Machine-learning estimates for real and hypothetical materials (not simulated directly)

When $\mathrm{Va_{C}}$ migration in hexagonal vanadium gold gallium carbide (V$_{4}$AuGaC$_{2}$) in P$\bar{6}$m2, hexagonal (path: the easiest) is calculated with ML-r2SCAN on a learned potential's paths, the migration energy barrier is 3.1 eV.
When CuZn(110)/NbSi$_{2}$(0001) is calculated with ML-r2SCAN+rVV10 (remark: this method failed a lab check), the ideal work of separation (W$_{sep}$) is 3.2 J m⁻².
When Ag2MgP2Se6 in C2/c is calculated with ML-DFT-HSE06, the optical dielectric constant is 6.8.
When orthorhombic calcium palladium platinum sulfide (CaPdPt$_{2}$S$_{6}$) in Cmmm, orthorhombic is calculated with ML-DFT-HSE06, the optical dielectric constant is 10.
We ran ML-DFT-r2SCAN on monoclinic yttrium scandium niobium oxide (Y$_{7}$ScNb$_{8}$O$_{32}$) in C2, monoclinic and found that its effective mass of a hole (m*$_{h}$) is 4 m0.
When amorphous S34Al6Se60 is calculated with an ML model of a learned potential, the mass per unit volume is 3.3 g/cm3.
We ran ML-DFT-r2SCAN on a stack with a mixed oxide of tin (75%) and niobium (25%) between amorphous SiO$_{2}$ and amorphous HfO$_{2}$ (remark: a learned potential made the glass; this method failed a lab check; the HfO2 is largely crystalline) and found that its threshold voltage shift is -0.09 V.
We ran ML-r2SCAN+rVV10 on an Os(0001) contact to monolayer GaTe and found that its energy per unit area to separate the interface into unrelaxed slabs is 1.2 J m⁻².
When amorphous Sr48Si27La25 oxynitride with 21% N is calculated with ML-DFT-r2SCAN (remark: a learned potential made the glass), the energy of formation (E$_{form}$) is -2.8 eV/atom.
We ran ML-r2SCAN+rVV10 with HSE06 band edges on a VS$_{2}$ contact to monolayer α-In$_{2}$Se$_{3}$ (octahedral In down) (remark: this method failed a lab check) and found that its n-type Schottky barrier height is 0.2 eV.
When the (11$\bar{2}$0) surface of rhombohedral scandium indium oxide (ScInO$_{3}$) in R3c, rhombohedral is calculated with ML-DFT-r2SCAN, the surface formation energy is 1.6 J m⁻².
When amorphous Sc43Al29Y28 oxide is calculated with ML-DFT-r2SCAN (remark: a learned potential made the glass), the predicted energy gap including band tails is 4.1 eV.
We ran ML-r2SCAN+rVV10 on BaRu2O5 in R3m and found that its modulus of rigidity (G) is 46 GPa.
When monoclinic intermetallic In$_{2}$Ga$_{3}$Bi in Pm, monoclinic is calculated with ML-DFT-r2SCAN, the ω$_{p}$ is 7.0 eV.
We ran an ML model of the study of adsorption in HSE06+D4 (starting from r2SCAN's structures) on a (0001)-oriented rhombohedral Sc$_{8}$As$_{4}$PS$_{3}$ surface in R$\bar{3}$m, rhombohedral and found that its adsorption energy ΔE_H calculated with HSE06+D4 is -0.8 eV.
When tetragonal MoO$_{2}$(101)/AgIn$_{5}$Se$_{8}$(001) is calculated with ML-r2SCAN+rVV10 with HSE06 band edges (remark: this method failed a lab check), the n-type Schottky barrier height is 0.0 eV.